Surrogate-model predictions

formula, space group, case, theory, remark, position of the +2/+1 level above the VBM [eV]
HfO2, Pca21, W_Hf substitutional defect paired with the Hf monovacancy at nearest-neighbour distance, ML-predicted HSE06, shallow levels aren't counted, 0.96